According to ML-DFT (r2SCAN), YAg₄Ga₂ (space group Cmmm) has a formation energy of -0.24 eV per atom. According to ML-DFT (r2SCAN), a (1 0 1) slab of FeCu (space group P4/mmm) has a work function of 4.81 eV.